CsTaO3 (cesium tantalate) (space group R-3, no. 148) by ML-DFT-r2SCAN -> hole mass 4 m_0
MgTeSe (space group Pmn21, no. 31) by ML-DFT-r2SCAN -> hole mass 0.6 m_0
KNaLiFeO3 (space group P-3m1, no. 164) by ML-r2SCAN+U -> hole mass 8 m_0
C13H9BrO (space group P-1, no. 2) by ML-r2SCAN+rVV10 -> hole mass 7 m_0
LaY3Te6 (space group Fddd, no. 70) by ML-r2SCAN, averaged at 300 K, over all directions -> average effective mass of holes 0.5 m_0
YAg(SO4)2 (space group P21/m, no. 11) by ML-DFT-r2SCAN -> hole mass 6 m_0
Gd3AlO6 (space group Cmc21, no. 36) by ML-DFT-r2SCAN -> hole mass 2.6 m_0
Mg4Zn7O11 (space group Cc) by ML-DFT-r2SCAN -> hole mass 2.9 m_0
Sr7Cu4Tc6O21 (space group C2/m, no. 12) by ML-r2SCAN+U -> hole mass 4 m_0
LiCu3Ge2O6 (space group R-3c, no. 167) by ML-DFT-r2SCAN -> hole mass 3 m_0
CuAuAl2S4 (space group I-42m, no. 121) by ML-HSE06 with spin-orbit coupling where it matters, averaged at 300 K, over all directions -> direction-averaged hole mass from HSE06 1.2 m_0
Mg2SnS4 (space group P4122, no. 91) by ML-r2SCAN+rVV10 -> hole mass 1.6 m_0
C15H12F2N4O (space group P-1, no. 2) by ML-r2SCAN+rVV10 -> hole mass 10 m_0
GeF2 (germanium difluoride) (space group P41212, no. 92) by ML-DFT-r2SCAN -> hole mass 2.2 m_0
CdSnI4 (space group C2/m) by ML-r2SCAN+rVV10 -> hole mass 0.8 m_0
Cs2NpPu2S6 (space group C2/m) by ML-r2SCAN+rVV10 -> hole mass 9 m_0
CaTa4O11 (space group P6322) by ML-DFT-r2SCAN -> hole mass 3 m_0
YOSe (space group Cmce, no. 64) by ML-DFT-r2SCAN -> hole mass 0.4 m_0
CuAl5O6 (space group C2/m, no. 12) by ML-DFT-r2SCAN -> hole mass 2.2 m_0
CuSnCl6 (space group C2/m, no. 12) by ML-r2SCAN+rVV10 -> hole mass 6 m_0
Ag4TeSO6 (space group P213, no. 198) by ML-r2SCAN+rVV10 -> hole mass 6 m_0
Si3H3N3O2 (space group P21/c, no. 14) by ML-r2SCAN+rVV10 -> hole mass 3 m_0
LiFeSe2 (space group P-42m, no. 111) by ML-r2SCAN+rVV10 -> hole mass 1.3 m_0
BaBeTh2N4 (space group P31m, no. 157) by ML-DFT-r2SCAN -> hole mass 1.4 m_0